Rough figures, taken from calculations and perturbed at random

approximate r2SCAN run on WC-type TaN, diffusing F interstitials (remark: In r2SCAN a form with the displaced host atom further from the guest, or the host further rearranged, lies up to 1.2 eV below the lowest compact form) finished: migration barrier (along [0 0 1]) = 3.78 eV
approximate HSE06 run on In2O3, diffusing Br interstitials with charge +1, bixbyite finished: migration barrier (in all three dimensions) = 1.11 eV
approximate r2SCAN run on GaAs (space group F-43m), +1 state of diffusing B interstitials, zinc-blende finished: diffusion barrier (in all three dimensions) = 0.36 eV
approximate r2SCAN run on Si3N4 (space group P63/m), +2 state of Sn on interstitial sites, β-phase finished: long-range migration barrier (along [0 0 1]) = 0.06 eV
approximate r2SCAN run on GeO2 (space group P42/mnm), O-site F with an adjacent O vacancy, q = +1, rutile finished: hopping barrier for long-range diffusion (in all three dimensions) = 3.19 eV
approximate r2SCAN run on MoS2 (space group P63/mmc), Ge_i with charge 0, bulk 2H (remark: r2SCAN's barrier changed by -0.16 eV from the smaller supercell to the larger, so it may not be converged in the cell's size) finished: migration barrier (within the (0 0 1) plane) = 0.79 eV
approximate r2SCAN run on LaAlO3 (space group R-3c), Cu interstitial carrying total charge +1, rhombohedral finished: hopping barrier for long-range diffusion (in all three dimensions) = 0.94 eV
approximate r2SCAN run on Ge, diffusing Co interstitials carrying total charge +1, diamond-cubic, unpaired electrons: 2 (remark: The search reached its limit of time before it had tried every likely hop, so a lower path is likelier than usual) finished: hopping barrier for long-range diffusion (in all three dimensions) = 0.75 eV
approximate HSE06 run on WS2 (space group P63/mmc), interstitial Ta diffusion, bulk 2H, charge 0, unpaired electrons: 5 (remark: If the spin changes on the way, to 1 unpaired electrons, the barrier in r2SCAN could be as low as 1.19 eV; If the spin changes on the way, to 1 unpaired electrons, the barrier in HSE06 could be as low as 1.63 eV; If the spin changes on the way, to 3 unpaired electrons, the barrier in r2SCAN could be as low as 1.25 eV; If the spin changes on the way, to 3 unpaired electrons, the barrier in HSE06 could be as low as 1.65 eV) finished: migration barrier (within the (0 0 1) plane) = 2.13 eV
approximate HSE06 run on zinc-blende ZnS, Cl_int [+1] finished: migration barrier (in all three dimensions) = 1.16 eV
approximate r2SCAN run on 3C-SiC, +4 state of Hf interstitial finished: long-range migration barrier (in all three dimensions) = 2.34 eV
approximate r2SCAN run on zinc-blende BAs, Mn(i)^+1, unpaired electrons: 4 finished: migration enthalpy (in all three dimensions) = 1.33 eV
approximate r2SCAN run on ZnSe, Ar(i) carrying total charge 0, zinc-blende finished: hopping barrier for long-range diffusion (in all three dimensions) = 0.57 eV
approximate r2SCAN run on orthorhombic Si2N2O, interstitial P atoms, q = +1 finished: diffusion barrier (along [0 0 1]) = 0.76 eV
approximate r2SCAN run on AlAs (space group F-43m), interstitial Ta atom, q = +2, zinc-blende, unpaired electrons: 3 (remark: If the spin changes on the way, to 1 unpaired electrons, the barrier in r2SCAN could be as low as 2.27 eV; If the spin changes on the way, to 1 unpaired electrons, the barrier in HSE06 could be as low as 2.34 eV) finished: migration energy (in all three dimensions) = 2.54 eV
approximate r2SCAN run on Rh, Si_Rh with a neighbouring V_Rh, fcc finished: migration enthalpy (in all three dimensions) = 0.98 eV
approximate r2SCAN run on Au (space group Fm-3m), Zn_Au with a neighbouring V_Au, fcc finished: diffusion barrier (in all three dimensions) = 0.56 eV
approximate r2SCAN run on BN, +1 state of diffusing Cu interstitials, hexagonal (remark: The lowest form's or the saddle's largest moves, in the smaller cell and then in HSE06, add up to over 0.8 Å, so HSE06's value is less sure) finished: migration enthalpy (within the (0 0 1) plane) = 0.12 eV
approximate HSE06 run on SiO2, Ag_i carrying total charge +1, α-quartz finished: activation energy for migration (along [0 0 1]) = 0.06 eV
approximate HSE06 run on HfO2 (space group P21/c), migration of interstitial S, monoclinic, charge +2 finished: migration energy (within the (1 0 0) plane) = 2.43 eV
approximate HSE06 run on GaSb, F in interstitial configuration in charge state -1, zinc-blende finished: migration barrier (in all three dimensions) = 0.51 eV
approximate r2SCAN run on Si, 0 state of Ti interstitial, diamond-cubic, unpaired electrons: 2 finished: diffusion barrier (in all three dimensions) = 1.82 eV
approximate r2SCAN run on bixbyite Sc2O3, N in interstitial configuration carrying total charge +3 finished: long-range migration barrier (in all three dimensions) = 1.19 eV
approximate r2SCAN run on ZnTe (space group F-43m), diffusing Mn interstitials in the +1 charge state, zinc-blende, unpaired electrons: 4 finished: migration barrier (in all three dimensions) = 0.09 eV